Formula & Symmetry & Theory & Static dielectric constant κ \\
\hline
Mg₂CdSe₃ & Cc, no. 9 & ML-r2SCAN and r2SCAN+rVV10 & 7.5 \\
FrGa(SO₄)₂ & P3̄, no. 147 & ML-r²SCAN & 6.23 \\
Ga₃RhSe₈ & P4̄m2, no. 115 & ML-r²SCAN & 13.6 \\
Na₂TiV₂Mo₃O₁₇ & P1̄, no. 2 & ML-r²SCAN & 23.0 \\
In₄SbP₃ & Amm2, no. 38 & ML-r2SCAN and r2SCAN+rVV10 & 14.2 \\
AgCd₂InS₄ & I4̄2m, no. 121 & ML-r2SCAN and r2SCAN+rVV10 & 9.0 \\
Ba₂Sr₁₄Zr₇TiSe₃₂ & I4/mmm, no. 139 & ML-r2SCAN and r2SCAN+rVV10 & 36.2 \\
Na₅Ca₃Sb₂O₁₀ & P1, no. 1 & ML-r2SCAN+U & 12.7 \\
Ca₂InBiC₂O₁₀ & R3, no. 146 & ML-r²SCAN & 14.2 \\
GdAsS₄ & I4̄, no. 82 & ML-r2SCAN and r2SCAN+rVV10 & 11.0 \\
AlEuF₅ & Immm, no. 71 & ML-r2SCAN+U and HSE06 & 7.0 \\
NaNiAl₂(PO₄)₃·2H₂O & C2/c, no. 15 & ML-r2SCAN+U and HSE06 & 6.8 \\
SnO & P212121 & ML-r2SCANh & 13.0 \\
ZnAg₂V₄O₁₂ & P4/nbm, no. 125 & ML-r²SCAN & 9.8 \\
GdInSe₃ & P6₃cm, no. 185 & ML-r2SCAN, with HSE06's ε∞ & 13.5 \\
MgMnSi2O6 & C2/c & ML-r2SCAN+U and HSE06 & 7.6 \\